Machine-learning estimates for known or invented materials (not first-principles results).

ML-r2SCAN run on crystalline W3Rh on amorphous HfO2 (remark: a learned potential made the glass; this method failed a lab check) finished: effective work function = 4.16 eV